These calculated values have been blurred a little, so none is exact

- 4H-SiC, nearest-neighbour configuration of B at a site normally held by C and B substituting for C: approximate HSE06 binding energy of the pair in charge state 0 0.79 eV